Q: What does ML-r2SCAN meta-GGA give for Ti$_5$Al$_2$ (space group #11)?
A: The room-temperature resistivity is 131 μΩ-cm.

Task: estimate the ML-PBEsol + SOC result for LaNb$_4$S$_8$ (space group #194).
Answer: room-temperature resistivity 125 μΩ-cm

Q: What does ML-r2SCAN meta-GGA give for U7BiO12 (space group R-3)?
A: The room-temperature resistivity is 97 μΩ-cm.

Task: estimate the ML-r2SCAN meta-GGA result for LaScAg (space group Pnma).
Answer: room-temperature resistivity 140 μΩ-cm

Q: What does ML-r2SCAN meta-GGA give for Br$_3$RuO (space group #221)?
A: The room-temperature resistivity is 53 μΩ-cm.

Q: What does ML-r2SCAN meta-GGA give for ScZrO2 (space group P4/mbm)?
A: The room-temperature resistivity is 51 μΩ-cm.

Q: What does ML-DFT (PBEsol) give for Ta15In3Se24S4 (space group R-3m)?
A: The room-temperature resistivity is 261 μΩ-cm.

Task: estimate the ML-r2SCAN meta-GGA result for Ti$_3$O (space group #182).
Answer: room-temperature resistivity 89 μΩ-cm

Task: estimate the ML-r2SCAN meta-GGA result for YMg$_8$In$_2$NiRh$_2$ (space group #62).
Answer: room-temperature resistivity 29.5 μΩ-cm

Q: What does ML-DFT (PBEsol) give for In$_2$IrSi (space group #216)?
A: The room-temperature resistivity is 28.6 μΩ-cm.

Task: estimate the ML-DFT (PBEsol) result for ZrSc$_3$Ti$_8$Al$_{12}$ (space group #34).
Answer: room-temperature resistivity 50 μΩ-cm

Task: estimate the ML-r2SCAN meta-GGA result for Ti3Mn15Ga24Au4 (space group Cmce).
Answer: room-temperature resistivity 72 μΩ-cm